Estimates for ideal, clean interfaces

Q: What does ML-estimated r2SCAN+rVV10 give for Hf(0001) (P6₃/mmc) deposited on Sr₃P₂O₈(0001) (R-3m) (remark: this method failed a lab check: work of separation)?
A: The ideal work of separation is 0.94 J m⁻².

Task: estimate the ML-estimated r2SCAN+rVV10 result for Nb₃Pt(100) (Pm-3n) deposited on Cu₃NbSe₄(100) (P-43m) (remark: this method failed a lab check: work of separation).
Answer: ideal work of separation 1.98 J m⁻²

Q: What does ML-estimated r2SCAN+rVV10 give for YH₂(110) (Fm-3m) deposited on ZnSiN₂(010) (Pna2₁) (remark: this method failed a lab check: work of separation)?
A: The ideal work of separation is 1.75 J m⁻².

Q: What does ML-estimated r2SCAN+rVV10 give for P6/mmm VB2(10-12) on Pnma BiCuS2(001) (remark: this method failed a lab check: work of separation)?
A: The ideal work of separation is 2.77 J m⁻².

Q: What does ML-estimated r2SCAN+rVV10 give for P63/mmc Na3P(0001) on F-43m CdSe(110)?
A: The ideal work of separation is 0.74 J m⁻².

Q: What does ML-estimated r2SCAN+rVV10 give for Mo₅Si₃(110) (I4/mcm) deposited on ScF₃(110) (Pm-3m) (remark: this method failed a lab check: work of separation)?
A: The ideal work of separation is 0.83 J m⁻².

Task: estimate the ML-estimated r2SCAN+rVV10 result for TiAl(110) (P4/mmm) deposited on Pd(111) (Fm-3m).
Answer: ideal work of separation 4.72 J m⁻²

Task: estimate the ML-estimated r2SCAN+rVV10 result for Al3Sc(111) on Li3PO4(010) (lithiophosphate structure) (remark: this method failed a lab check: a work of adhesion's change between two substrates).
Answer: ideal work of separation 0.91 J m⁻²

Task: estimate the ML-estimated r2SCAN+rVV10 result for AgInS₂(101) (I-42d) deposited on ScPO₄(100) (I4₁/amd).
Answer: ideal work of separation 0.39 J m⁻²

Task: estimate the ML-estimated r2SCAN+rVV10 result for CsBr(110) (Pm-3m) deposited on TiS₃(10-1) (P2₁/m).
Answer: ideal work of separation 0.28 J m⁻²

Q: What does ML-estimated r2SCAN+rVV10 give for Rb₂Se₃(110) (Cmc2₁) deposited on YF₃(101) (Pnma)?
A: The ideal work of separation is 0.49 J m⁻².

Task: estimate the ML-estimated r2SCAN+rVV10 result for Fm-3m KF(100) on P-31m PbSb2O6(10-12).
Answer: ideal work of separation 0.58 J m⁻²

Task: estimate the ML-estimated r2SCAN+rVV10 result for Ti₅Se₄(110) (I4/m) deposited on Co₂FeAl(110) (Fm-3m).
Answer: ideal work of separation 1.99 J m⁻²

Q: What does ML-estimated r2SCAN+rVV10 give for ScAl₃(110) (Pm-3m) deposited on LaPd₃(110) (Pm-3m)?
A: The ideal work of separation is 3.88 J m⁻².

Q: What does ML-estimated r2SCAN+rVV10 give for N-ended tungsten carbide-structured TaN(0001) with a V(110) overlayer (remark: this method has passed no lab check, and failed one on pairs that react)?
A: The ideal work of separation is 7.01 J m⁻².

Task: estimate the ML-estimated r2SCAN+rVV10 result for W(110) (Pm-3n) deposited on Rb₂SnCl₆(110) (Fm-3m) (remark: this method failed a lab check: work of separation).
Answer: ideal work of separation 1.43 J m⁻²

Task: estimate the ML-estimated r2SCAN+rVV10 result for Pt₂B(0001) (P6₃/mmc) deposited on ZnSb(100) (Pbca) (remark: this method failed a lab check: work of separation).
Answer: ideal work of separation 2.28 J m⁻²

Task: estimate the ML-estimated r2SCAN+rVV10 result for PdSi(011) (Pnma) deposited on InGaN₂(110) (Pmc2₁) [wurtzite (10-10)] (remark: this method failed a lab check: work of separation).
Answer: ideal work of separation 3 J m⁻²

Task: estimate the ML-estimated r2SCAN+rVV10 result for I41/amd YSi2(001) on P-3m1 Mg3Sb2(0001) (remark: this method failed a lab check: work of separation).
Answer: ideal work of separation 0.99 J m⁻²

Q: What does ML-estimated r2SCAN+rVV10 give for Fe(110) on BeAl2O4(100) (olivine structure) (remark: this method failed a lab check: a work of adhesion's change between two substrates)?
A: The ideal work of separation is 1.76 J m⁻².

Q: What does ML-estimated r2SCAN+rVV10 give for CoPt(001) (P4/mmm) deposited on Rb₂Se₃(110) (Cmc2₁) (remark: this method failed a lab check: work of separation)?
A: The ideal work of separation is 1.7 J m⁻².

Task: estimate the ML-estimated r2SCAN+rVV10 result for Co(111) (Fm-3m) deposited on Fe(100) (Im-3m).
Answer: ideal work of separation 4.7 J m⁻²

Q: What does ML-estimated r2SCAN+rVV10 give for Ti-ended CaTiO₃(010) with a Fe(110) overlayer (remark: this method failed a lab check: a work of adhesion's change between two substrates)?
A: The ideal work of separation is 2.02 J m⁻².

Q: What does ML-estimated r2SCAN+rVV10 give for Nb₃B₂(100) (P4/mbm) deposited on DyH₂(111) (Fm-3m)?
A: The ideal work of separation is 2.54 J m⁻².